Rough figures, taken from calculations and perturbed at random

formula; symmetry; system; functional; remark; result
ZnTe; F-43m; Zn vacancy; approximate HSE06; -; (0/1−) thermodynamic transition level above the valence band edge 0.35 eV
monoclinic HfO2; P21/c; vacancy of Hf next to interstitial H; approximate HSE06; the host may rearrange around v_Hf–H_i(0); (0/1−) thermodynamic transition level below the conduction band edge 4.16 eV
ordered ferroelectric Hf0.5Zr0.5O2; -; interstitial Pd diffusion, q = +2; approximate HSE06; -; migration energy barrier along the [1 0 0] direction 1.59 eV
fluorite-type CaF2; -; interstitial Co diffusion, q = +1, unpaired electrons: 2; approximate HSE06; -; energy barrier for three-dimensional migration 1.95 eV
diamond cubic Si; -; Si–Ge complex (Si_i–Ge_Si); approximate HSE06; -; (2+/0) thermodynamic transition level above the valence band edge 1.14 eV
rutile GeO2; P42/mnm; F on O's site next to N on O's site; approximate HSE06; -; pair binding energy for F_O¹⁺ + N_O⁰ -> (F_O-N_O)¹⁺ (energy cost of separating the pair) 0.2 eV
beta-Ga2O3; -; H–Mg complex (H_i–Mg_Ga); approximate HSE06; -; pair binding energy for neutral pair from neutral constituents (energy cost of separating the pair) 4.17 eV
hexagonal GaN; -; In–B complex (In_Ga–B_Ga); approximate HSE06; -; pair binding energy for n-type limit, E_F = E_c (energy cost of separating the pair) 0.01 eV
zinc-blende InP; F-43m; vacancy–N complex (V_In–N_P); approximate HSE06; "N_P–v_In(+1) can rearrange into a lower defect; the host may rearrange around N_P–v_In(+1); N_P–v_In can rearrange into a lower defect; v_In(0) can rearrange into a lower defect; the host may rearrange around v_In(0); v_In can rearrange into a lower defect"; pair binding energy for N_P⁰ + V_In⁰ + h⁺ -> (N_P-V_In)¹⁺ (energy cost of separating the pair) 0.95 eV
cubic BN; -; S–S complex (S_N–S_N); approximate HSE06; -; pair binding energy for S_N¹⁺ + S_N¹⁺ -> (S_N-S_N)²⁺ (energy cost of separating the pair) -0.54 eV
4H-SiC; P63mc; Al on Si's site next to P on Si's site; approximate HSE06; -; pair binding energy for Al_Si¹⁻ + P_Si¹⁺ -> (Al_Si-P_Si)⁰ (energy cost of separating the pair) 0.34 eV
wurtzite ZnO; P6_3mc; Al–Al complex (Al_Zn–Al_Zn); approximate HSE06; -; pair binding energy for neutral pair from neutral constituents (energy cost of separating the pair) -0.22 eV
α-Al2O3; R-3c; Zr–Si complex (Zr_Al–Si_Al); approximate HSE06; "some electrons of Si_Al–Zr_Al(-3) may be the host's own; some electrons of Si_Al–Zr_Al(-4) may be the host's own"; (3−/4−) thermodynamic transition level above the valence band edge 7.73 eV
diamond (C); -; Ge–As complex (Ge_C–As_C); approximate HSE06; "As_C–Ge_C(-1) has rearranged away from the named sites; the host may rearrange around As_C–Ge_C(-1)"; (1+/1−) thermodynamic transition level above the valence band edge 3.84 eV
zinc-blende GaP; -; Mg–Cd complex (Mg_Ga–Cd_Ga); approximate HSE06; -; pair binding energy for Cd_Ga¹⁻ + Mg_Ga¹⁻ + 2 h⁺ -> (Cd_Ga-Mg_Ga)⁰ (energy cost of separating the pair) -0.4 eV
zinc-blende AlAs; -; H–O complex (H_i–O_As); approximate HSE06; "the host may rearrange around O_As–H_i(-2); at or just beyond a band edge in HSE06"; (0/2−) thermodynamic transition level above the valence band edge 2.01 eV